Surrogate-model predictions.

CrSiF6·4H2O (P2_1/c, No. 14); ML-r2SCAN+U+rVV10 and HSE06; ε(0): 4.91
ScO2C (P-3m1, No. 164); ML-r2SCAN and r2SCAN+rVV10; ε(0): 12.1
CsFrReH9 (Pnma); ML-DFT-r2SCAN; ε(0): 6.7
Ge3TcS8F48 (C2/m); ML-r2SCAN+rVV10 and HSE06; ε(0): 4.36
CdGa4Sb2O12 (P-1); ML-DFT-r2SCAN; ε(0): 12.1
K2FeC4O4 (Fddd, No. 70); ML-DFT-r2SCAN; ε(0): 5.57
K2Te5 (potassium telluride) (C2/m, No. 12); ML-r2SCAN and r2SCAN+rVV10; ε(0): 26.3
Zn2TeSe (I-42d, No. 122); ML-DFT-r2SCAN; ε(0): 10.1
La3GaO6 (lanthanum gallium oxide) (Cmc2_1, No. 36); ML-r2SCAN0; ε(0): 15.7
CuZn2FeO4 (P-3m1); ML-r2SCAN, with HSE06's ε∞; ε(0): 12.5
Sr3Ga2O6 (strontium gallium oxide) (R-3, No. 148); ML-DFT-r2SCAN; ε(0): 12.2
AgTbS2 (silver terbium sulfide) (I-42d, No. 122); ML-DFT-r2SCAN; ε(0): 11.6